Machine-learning estimates, not calculations

Fe incorporated on the Hf sublattice complexed with N incorporated on the O sublattice in ferroelectric orthorhombic hafnium(IV) oxide was studied in ML-estimated HSE06 (remark: shallow levels aren't counted), where its (5+/4+) CTL below the CBM equals 5.3 eV.